ML-r2SCAN+rVV10 predicts that TlNbO3 (Pm-3m) has an estimated Eg of 0.75 eV.
ML-r²SCAN gives the crystalline Ru3Tl/HfO2 interface, with 4.5 O/nm² at the interface (remark: a learned potential made the glass) an unrelaxed W_sep of 1.98 J m-2.
ML-r2SCAN+rVV10 with HSE06 band edges gives the single-layer SnO/Au (110) interface (remark: this method failed a lab check) a φBn of 1.60 eV.
ML-HSE gives a missing O atom in LaAlO3 (Pnma) (remark: further charges may be stable) a (0/+) thermodynamic transition level above the valence band edge of 3.97 eV.
ML-r2SCAN+rVV10 gives amorphous C14H11Hf41N34 (mass density 2.429 g cm⁻³) (remark: a learned potential made the glass) a formation energy per atom of -1.41 eV atom⁻¹.
ML-r2SCAN+rVV10 gives Pm-3m Ni3Ge(111) on P-3m1 BaMg2P2(10-11) (remark: this method failed a lab check) a separation work of 1.34 J m-2.
ML-r²SCAN predicts that MgZn2MoO6 (P-1) has a shear modulus G of 47.8 GPa.
ML-r²SCAN gives the (013) surface plane of ZrNiIr (Imma) an electron work function of 4.15 eV.
ML-r²SCAN predicts that a dilute Cu solute in Zr (Im-3m) has an enthalpy of solution from the pure element of 0.41 eV.
ML-r2SCAN+U predicts that Na3WO5 (P42/ncm) has an estimated Eg of 2.29 eV.
ML-r²SCAN predicts that HfIr4Zn2Ge (P4/mmm) has a bulk modulus of 240 GPa.
ML-r2SCAN+rVV10 gives amorphous Si0.7Al0.3OxNy (N/(N+O) = 0.13) (remark: a learned potential made the glass) a dens. of 2.54 g/cm3.